Surrogate-model predictions

| Compound | Space group | System | Method | Result |
|---|---|---|---|---|
| cubic aluminum arsenide | - | vanadium interstitial next to a titanium-on-aluminum substitution | estimated DFT-HSE06 | association energy for neutral pair from neutral constituents (energy cost of separating the pair) 0.86 eV |
| 2H-molybdenum disulfide | - | yttrium-on-molybdenum substitution next to a calcium-on-molybdenum substitution | surrogate DFT-HSE06 | association energy for (Ca_Mo–Y_Mo)⁰ from Ca_Mo⁰ + Y_Mo⁻¹ + h⁺ (energy cost of separating the pair) 1.14 eV |
| cuprous oxide (Cu2O) | #224 | phosphorus-on-oxygen substitution next to a carbon-on-oxygen substitution | surrogate DFT-HSE06 | association energy for (C_O–P_O)⁺¹ from C_O⁰ + P_O⁺¹ (energy cost of separating the pair) 1.59 eV |
| monoclinic gallium oxide | - | yttrium-on-gallium substitution next to a tungsten-on-gallium substitution | ML-estimated DFT-HSE06 | association energy for neutral pair from neutral constituents (energy cost of separating the pair) 0.07 eV |
| α-tin monoxide | #129 | lutetium-on-tin substitution next to a hafnium-on-tin substitution | ML-predicted DFT-HSE06 | association energy for neutral pair from neutral constituents (energy cost of separating the pair) 0.05 eV |
| w-aluminum nitride | - | manganese-on-aluminum substitution next to a lithium-on-aluminum substitution | ML-DFT-HSE06 | association energy for (Li_Al–Mn_Al)⁺² from Li_Al⁰ + Mn_Al⁺² (energy cost of separating the pair) 0.47 eV |
| wurtzite GaN | P63mc | Mn on Ga's site next to interstitial Mn | ML-estimated DFT-HSE06 | association energy for n-type limit, EF = Ec (energy cost of separating the pair) 0.98 eV |
| 4H-SiC | P63mc | O on Si's site next to Zr on Si's site | ML-estimated DFT-HSE06 | association energy for (O_Si–Zr_Si)⁰ from O_Si⁰ + Zr_Si⁰ (energy cost of separating the pair) 1.03 eV |
| zincblende gallium arsenide | #216 | tellurium-on-arsenic substitution next to a bromine-on-arsenic substitution | ML-estimated DFT-HSE06 | association energy for (Br_As–Te_As)⁺¹ from Br_As⁰ + Te_As⁺¹ (energy cost of separating the pair) 0.14 eV |
| cubic yttrium oxide | #206 | yttrium vacancy next to a gallium-on-yttrium substitution | ML-predicted DFT-HSE06 | association energy for neutral pair from neutral constituents (energy cost of separating the pair) 0.9 eV |
| o-hafnium oxide | #29 | fluorine interstitial next to a phosphorus-on-oxygen substitution | ML-estimated DFT-HSE06 | association energy for (P_O–F_i)⁺² from P_O⁺³ + F_i⁻¹ (energy cost of separating the pair) 1.89 eV |
| zinc-blende SiGe | F-43m | Ga on Ge's site next to Zn on Si's site, an ordered alloy | ML-predicted DFT-HSE06 | association energy for (Ga_Ge–Zn_Si)⁻¹ from Ga_Ge⁻¹ + Zn_Si⁰ (energy cost of separating the pair) 0.29 eV |
| alpha-quartz silica | #154 | potassium interstitial next to a strontium-on-silicon substitution | estimated DFT-HSE06 | association energy for (Sr_Si–K_i)⁰ from Sr_Si⁻¹ + K_i⁺¹ (energy cost of separating the pair) 1.99 eV |
| beta-silicon nitride | #176 | vanadium interstitial next to the nitrogen vacancy | surrogate DFT-HSE06 | association energy for (V_N–vanadium_i)⁻¹ from V_N⁻¹ + vanadium_i⁰ (energy cost of separating the pair) 3.4 eV |
| diamond-cubic Ge | Fd-3m | Bi on Ge's site next to Pt on Ge's site | ML-estimated DFT-HSE06 | association energy for (Bi_Ge–Pt_Ge)⁺¹ from Bi_Ge⁺¹ + Pt_Ge⁰ (energy cost of separating the pair) 0.22 eV |
| magnesium oxide (MgO) | #225 | oxygen vacancy next to a tellurium-on-oxygen substitution | ML-predicted DFT-HSE06 | association energy for (Te_O–V_O)⁺¹ from Te_O⁰ + V_O⁺¹ (energy cost of separating the pair) 0.94 eV |
| baddeleyite (zirconia) | - | sodium-on-zirconium substitution next to a chlorine-on-oxygen substitution | ML-predicted DFT-HSE06 | association energy for n-type limit, EF = Ec (energy cost of separating the pair) 1.14 eV |
| cubic indium phosphide | #216 | phosphorus antisite on the indium site next to a gallium-on-indium substitution | ML-estimated DFT-HSE06 | association energy for (Ga_In–P_In)⁺² from Ga_In⁰ + P_In⁺² (energy cost of separating the pair) 0.01 eV |
| anatase titanium dioxide | #141 | interstitial oxygen next to a hafnium-on-titanium substitution | ML-predicted DFT-HSE06 | association energy for n-type limit, EF = Ec (energy cost of separating the pair) 0.18 eV |
| cubic diamond (carbon) | - | niobium substitutional next to an aluminum substitutional | ML-estimated DFT-HSE06 | association energy for p-type limit, EF = Ev (energy cost of separating the pair) 2.23 eV |
| tetragonal strontium titanate | - | lutetium-on-strontium substitution next to a potassium-on-strontium substitution | ML-predicted DFT-HSE06 | association energy for neutral pair from neutral constituents (energy cost of separating the pair) 2.98 eV |
| IGZO (InGaZnO4) | #10 | zirconium-on-zinc substitution next to a phosphorus-on-indium substitution, an ordered alloy | ML-predicted DFT-HSE06 | association energy for n-type limit, EF = Ec (energy cost of separating the pair) 0.47 eV |
| B4 zinc oxide | - | rhenium-on-zinc substitution next to a gallium-on-zinc substitution | ML-DFT-HSE06 | association energy for neutral pair from neutral constituents (energy cost of separating the pair) -0.48 eV |
| ZnTe | F-43m | Mg on Zn's site next to S on Te's site | surrogate DFT-HSE06 | association energy for (Mg_Zn–S_Te)⁰ from Mg_Zn⁰ + S_Te⁰ (energy cost of separating the pair) 0.33 eV |
| bixbyite indium oxide | #206 | titanium-on-indium substitution next to a phosphorus-on-oxygen substitution | estimated DFT-HSE06 | association energy for (P_O–Ti_In)⁺⁶ from P_O⁺⁵ + Ti_In⁺¹ (energy cost of separating the pair) -0.78 eV |
| diamond cubic Si | Fd-3m | Pd on Si's site next to interstitial O | surrogate DFT-HSE06 | association energy for (Pd_Si–O_i)⁺¹ from Pd_Si⁺¹ + O_i⁰ (energy cost of separating the pair) 0.36 eV |
| α-alumina | #167 | silicon-on-aluminum substitution next to a silicon-on-aluminum substitution | surrogate DFT-HSE06 | association energy for (Si_Al–Si_Al)⁻² from Si_Al⁻¹ + Si_Al⁻¹ (energy cost of separating the pair) 1.38 eV |
| Si2N2O | Cmc21 | P on Si's site next to interstitial Cl | ML-predicted DFT-HSE06 | association energy for (P_Si–Cl_i)⁺¹ from P_Si⁺¹ + Cl_i⁰ (energy cost of separating the pair) 0.45 eV |
| hexagonal lanthanum oxide | - | lanthanum vacancy next to a carbon-on-oxygen substitution | estimated DFT-HSE06 | association energy for neutral pair from neutral constituents (energy cost of separating the pair) 7.46 eV |
| α-quartz GeO2 | P3121 | Zn on Ge's site next to interstitial Li | ML-predicted DFT-HSE06 | association energy for neutral pair from neutral constituents (energy cost of separating the pair) 4.85 eV |
| ordered Hf0.5Zr0.5O2 | #7 | nitrogen-on-oxygen substitution next to a lithium-on-hafnium substitution, an ordered alloy | surrogate DFT-HSE06 | association energy for (Li_Hf–N_O)⁻⁴ from Li_Hf⁻³ + N_O⁻¹ (energy cost of separating the pair) -0.8 eV |
| zincblende zinc selenide | #216 | oxygen-on-selenium substitution next to a fluorine-on-selenium substitution | ML-predicted DFT-HSE06 | association energy for neutral pair from neutral constituents (energy cost of separating the pair) 0.24 eV |